{"compound": "Ni2Be2Si", "space_group": "P-4c2, no. 116", "method": "ML-r2SCAN", "ωp [eV]": 5.2}
{"compound": "GaRh2Pt", "space_group": "P4/mmm", "method": "ML-r2SCAN", "ωp [eV]": 5.8}
{"compound": "Rb2Ta3S6", "space_group": "Cmc21, no. 36", "method": "ML-r2SCAN", "ωp [eV]": 1.9}
{"compound": "Pt2AgB2", "space_group": "I4/mmm", "method": "ML-r2SCAN", "ωp [eV]": 5.5}
{"compound": "Mg4AuAg2In", "space_group": "R-3m, no. 166", "method": "ML-r2SCAN", "ωp [eV]": 7.1}
{"compound": "Nb2PtS6", "space_group": "C2/m", "method": "ML-r2SCAN+rVV10", "ωp [eV]": 2.0}
{"compound": "Nb8CrMo2", "space_group": "Immm, no. 71", "method": "ML-r2SCAN", "ωp [eV]": 5.2}
{"compound": "ordered Zr0.5Ti0.5Pt", "space_group": "P-1, no. 2", "method": "ML-r2SCAN", "ωp [eV]": 2.9}